These calculated values have been blurred a little, so none is exact

4H-SiC (P63mc), P–P defect pair (P_Si–P_C)
functional: approximate DFT-HSE06
binding energy (positive if they attract) (P_C(+1) + P_Si(+1) → P_C–P_Si(+2)): -0.32 eV

rutile SnO2, Sb–F defect pair (Sb_Sn–F_O)
functional: approximate DFT-HSE06
remark: at or just beyond a band edge in HSE06
transition level above valence band (+2/0): 2.85 eV

cubic CaF2, fluorine divacancy (V_F–V_F)
functional: approximate DFT-HSE06
remark: at or just beyond a band edge in HSE06
transition level below conduction band (-1/-2): -0.23 eV

C (Fd-3m), As on C's site next to Mg on C's site
functional: approximate DFT-HSE06
transition level above valence band (0/-1): 3.15 eV

Cu2O (Pn-3m), H–Cl defect pair (H_i–Cl_O)
functional: approximate DFT-HSE06
remark: the host may rearrange around Cl_O(-1)
binding energy (positive if they attract) (Cl_O(-1) + H_i(0) → Cl_O–H_i(-1)): 1 eV

sapphire (Al2O3), N–C defect pair (N_O–C_O)
functional: approximate DFT-HSE06
remark: the host may rearrange around C_O–N_O(+3)
binding energy (positive if they attract) (C_O(+3) + N_O(0) → C_O–N_O(+3)): 3.54 eV

Y3Al5O12 (Ia-3d), C diffusing interstitially, garnet, +4 charge state
functional: approximate DFT-r2SCAN
migration barrier (in all three dimensions): 2.29 eV

Si2N2O (Cmc21), N vacancy
functional: approximate DFT-HSE06
remark: v_N(0) can rearrange into a lower defect; v_N can rearrange into a lower defect
transition level above valence band (0/-1): 3.54 eV

bixbyite In2O3 (Ia-3), Ga on In's site next to Ti on In's site
functional: approximate DFT-HSE06
binding energy (positive if they attract) (Fermi level at the host's own trapped hole's level): 0.28 eV

beta-Si3N4 (P63/m), C on N's site next to P on Si's site
functional: approximate DFT-HSE06
remark: some electrons of C_N–P_Si(-4) may be the host's own; C_N–P_Si(-4) may not be converged
transition level above valence band (-2/-4): 5.89 eV

AlAs, K diffusing interstitially, +1 charge state
functional: approximate DFT-r2SCAN
migration barrier (in all three dimensions): 1.54 eV

bixbyite Y2O3, O–O defect pair (O_i–O_i)
functional: approximate DFT-HSE06
remark: O_i–O_i(-4) is lower with its parts further apart
binding energy (positive if they attract) (Fermi level at the conduction band's bottom): -1.49 eV

anatase TiO2, vacancy–Al defect pair (V_O–Al_Ti)
functional: approximate DFT-HSE06
remark: the host may rearrange around Al_Ti(+1)
binding energy (positive if they attract) (Fermi level at the host's own trapped hole's level): 0.25 eV

ZrSiO4 (I41/amd), N migration by the vacancy mechanism, zircon-type, on O's site, paired with a vacancy of O, charge +1
functional: approximate DFT-HSE06
remark: In r2SCAN a form with the empty site further from the guest, or the host further rearranged, lies up to 0.5 eV below the lowest compact form; The r2SCAN search in 96 sites also met a path whose top is at only about 1.8 eV
migration barrier (along [1 0 0]): 2.13 eV

hafnon (HfSiO4), Si–Si defect pair (Si_Hf–Si_Hf)
functional: approximate DFT-HSE06
remark: Si_Hf–Si_Hf(+4) may not be converged; the host may rearrange around Si_Hf(+2)
binding energy (positive if they attract) (Fermi level at the valence band's top): 1.44 eV

GaN, Fe–Al defect pair (Fe_Ga–Al_Ga)
functional: approximate DFT-HSE06
binding energy (positive if they attract) (Al_Ga(0) + Fe_Ga(-1) → Al_Ga–Fe_Ga(-1)): -0.04 eV

zinc-blende InP (F-43m), O on P's site next to Se on P's site
functional: approximate DFT-HSE06
remark: the host may rearrange around O_P–Se_P(0)
transition level above valence band (+2/0): 0.93 eV

wurtzite ZnO (P63mc), Cu on Zn's site next to a vacancy of Zn
functional: approximate DFT-HSE06
transition level above valence band (+1/0): 0.33 eV

InGaZnO4 (P2/m), Zn on Ga's site next to a vacancy of In, an ordered alloy
functional: approximate DFT-HSE06
remark: Zn_Ga–v_In(-4) can rearrange into a lower defect; Zn_Ga–v_In(-4) may not be converged; Zn_Ga–v_In can rearrange into a lower defect
transition level above valence band (-3/-4): 1.86 eV

ZrN (Fm-3m), B migration by the interstitial mechanism, rock-salt
functional: approximate DFT-r2SCAN
migration barrier (in all three dimensions): 2.72 eV

AlN, Ge diffusing interstitially, +4 charge state
functional: approximate DFT-HSE06
remark: In r2SCAN a form with the displaced host atom further from the guest, or the host further rearranged, lies up to 0.5 eV below the lowest compact form
migration barrier (within the (0 0 1) plane): 2.27 eV

MgO, vacancy–Ga defect pair (V_O–Ga_Mg)
functional: approximate DFT-HSE06
binding energy (positive if they attract) (Ga_Mg(+1) + v_O(+1) → Ga_Mg–v_O(+2)): -0.49 eV

Ga2O3 (C2/m), Pt migration by the interstitial mechanism, β-phase, charge +2
functional: approximate DFT-r2SCAN
migration barrier (along [0 1 0]): 0.94 eV

ordered Hf0.5Zr0.5O2 (Pc), Ga–C defect pair (Ga_Hf–C_O), ordered alloy phase
functional: approximate DFT-HSE06
remark: the host may rearrange around C_O–Ga_Hf(+5); C_O–Ga_Hf(+5) may not be converged; the host may rearrange around C_O(+6); C_O(+6) may not be converged
binding energy (positive if they attract) (C_O(+6) + Ga_Hf(-1) → C_O–Ga_Hf(+5)): 2.11 eV